cubic Y2CdSe4 (Fd-3m)
functional: ML-r2SCAN+rVV10 and r2SCAN
highest polar longitudinal frequency: 240 cm-1

NaLiMn16Cd3Cl40 (Cm)
functional: ML-r2SCAN+U+rVV10
distance to the next valence band of its spin: 0.015 eV

cubic SrRhS4 (P-43n)
functional: ML-DFT-r2SCAN
elastic constant (C11): 91 GPa

Cu2InAlSe2Si2 (P1)
functional: ML-DFT-r2SCAN
cohesive energy: 3.82 eV/atom

orthorhombic Y3InSe2 (Immm)
functional: ML-r2SCAN+rVV10
universal anisotropy index: 1.45

tetragonal TiAl(110) grown on tetragonal SnO2(110)
functional: ML-r2SCAN+rVV10
shortest distance across: 1.85 Å

Pd(001) on ZnTiO3(10−14) (ilmenite structure)
functional: ML-r2SCAN+rVV10
remark: this method failed a lab check
contact angle: 113 degrees

orthorhombic ErSbSe (Pnma), absolute temperature 300 K
functional: ML-DFT-r2SCAN
median lifetime (heat carriers): 8.5 ps